Estimated by a model fitted to DFT

{"compound": "TiSi2", "space_group": "Fddd", "system": "vacancy-mediated Ta diffusion, C54, on Si's site, paired with a vacancy of Si", "method": "estimated r2SCAN", "migration enthalpy [eV]": 1.68}
{"compound": "Y2O3", "system": "+5 state of the interstitial P atom, bixbyite", "method": "ML-estimated r2SCAN", "kinetic barrier to long-range diffusion [eV]": 2.67}
{"compound": "Sc2O3", "space_group": "Ia-3", "system": "Mn_int, q = +3, bixbyite", "method": "ML-predicted r2SCAN", "energy barrier for diffusion (excluding formation) [eV]": 1.17}
{"compound": "bulk 2H-WSe2", "system": "Sn_i(+1)", "method": "surrogate r2SCAN", "migration barrier [eV]": 1.41}
{"compound": "SiC", "space_group": "P63mc", "system": "hydrogen migration by the vacancy mechanism, 4H, on Si's site, paired with a vacancy of Si, charge -1", "method": "surrogate r2SCAN", "long-range migration barrier [eV]": 4.8}
{"compound": "In2O3", "system": "P on interstitial sites [+3], bixbyite", "method": "ML-estimated r2SCAN", "migration barrier [eV]": 1.62}
{"compound": "β-Si3N4", "system": "C(i)(+2)", "method": "ML-r2SCAN", "migration barrier [eV]": 1.01}
{"compound": "SnO2", "system": "substitutional Ge on the Sn sublattice diffusing with a Sn vacancy carrying total charge -4, rutile", "method": "ML-estimated HSE06", "migration barrier [eV]": 2.32}